# Output of a DFT surrogate for known or invented materials (not first-principles results)

Compound; Space group; System; Theory; Remark; Result
Ba3Ra4CaGe8O24; Pc; -; ML-DFT-HSE06; -; formation energy -2.32 eV/atom
crystalline HfNb on amorphous ZrO2 with 2 O/nm² between them; -; -; ML-DFT-r2SCAN; "a learned potential made the glass; this method failed a lab check"; effective work function (EWF) 3.58 eV
CdTe; F-43m; In on Cd's site, in the growth that favours it most; ML-r2SCAN+rVV10 with HSE06 band edges; further charges may be stable; defect formation energy with E_F halfway between the VBM and CBM -0.05 eV
LaGa0.25Y0.75O3/AgSbO3 on Ca0.5Pb0.5SnO3(001); -; -; an ML model of a dielectric-dependent hybrid + spin-orbit coupling; this method failed a lab check; VBO (LaGa0.25Y0.75O3 − AgSbO3) -0.70 eV